Ga3PtZn2 in Cmc2_1, #36
functional: ML-r²SCAN
energy of formation: -0.28 eV/atom

NiO6PtTe in P4_2nm, #102, temperature: 300 K
functional: ML-r2SCAN+U
isotopically pure lattice thermal conductivity: 27.5 W/(m K)

AlCo2Si2 in P3m1, #156, (0001)-oriented surface
functional: ML-r²SCAN
surface energy: 1.80 J/m2

Cu2HgS4Si in I-42m, #121
functional: ML-r²SCAN
static permittivity: 13.3

SrMg4In8 in I4/mmm
functional: ML-r²SCAN
shear modulus: 13.4 GPa

cubic BAs(110) covered by rhombohedral FeBO3(0001)
functional: ML-r2SCAN+rVV10 with HSE06 band edges
valence offset (film less substrate): -2.57 eV

Ga0.0625In0.9375P/GaSb grown on GaSb(001)
functional: ML-HSE06 with spin–orbit coupling
remark: this method failed a lab check
hole barrier from the first layer into the second: -0.77 eV

InTc2Ti3 in P4/mmm, #123
functional: ML-r²SCAN
predicted band gap: 0.00 eV

Tl dissolved in Co (hcp) at 600 K
functional: ML-r²SCAN
free energy of segregation to grain boundaries: -0.83 eV

amorphous Si21Sb3Se76
functional: an ML model of a learned potential
density: 3.52 g/cm³

F6LuNaSr in P3, #143, (2-1-11)-oriented surface
functional: ML-r²SCAN
surface energy: 0.67 J/m2

ZnGeN2 in Pna21, interstitial Be, in the growth that favours it most
functional: ML-r2SCAN with HSE06 band edges
remark: further charges may be stable
formation energy with Fermi level in mid gap: 2.52 eV

scheelite-type CaWO4(001) on top of bixbyite Ho2O3(110)
functional: ML-r2SCAN+rVV10
remark: this method failed a lab check
work of separation: 1.20 J/m²

amorphous Bi oxynitride with 71% N
functional: ML-r2SCAN with HSE06's shift
remark: a learned potential made the glass; this method failed a lab check
predicted Tauc gap: 1.67 eV

Br6CaPu in P-31m, #162
functional: ML-HSE
predicted band gap: 2.06 eV

LaLu0.25Ga0.75O3/PbGe0.5Ti0.5O3 grown on Ba0.5Ca0.5Hf0.5Ti0.5O3(001)
functional: an ML model of a dielectric-dependent hybrid with spin–orbit coupling
remark: this method failed a lab check
electron barrier from the first layer into the second: -2.14 eV

amorphous Zn66Cu22Si12 oxide
functional: ML-r2SCAN+rVV10
remark: a learned potential made the glass
formation energy: -1.73 eV/atom

Cr(110)/B-terminated Mo2B(001) (CuAl2 type) interface
functional: ML-r2SCAN+rVV10
remark: this method failed a lab check
work of separation: 4.82 J/m²

GaNO2Si in C2/m, #12
functional: an ML model of an optimally tuned hybrid with spin-orbit coupling
predicted band gap: 6.00 eV

Ag6BaBr8 in R-3, #148
functional: ML-r2SCAN+rVV10
mean electron mass: 0.32 m_e

YMn2Si2 in I4/mmm, (001) surface
functional: ML-GGA-PBEsol
surface energy: 2.04 J/m2

ML antimonene supported on TiSe2
functional: ML-r2SCAN+rVV10
unrelaxed work of separation: 0.26 J/m²

AgGaMg2Te4 in Pmmm, #47
functional: ML-r2SCAN+rVV10
predicted band gap: 0.61 eV

melt-quenched amorphous gallium-arsenic-tellurium-selenium (23 at.% Ga, 6 at.% As, 17 at.% Te and 54 at.% Se)
functional: ML-r2SCAN+D3
remark: a learned potential made the glass
formation energy: -0.30 eV/atom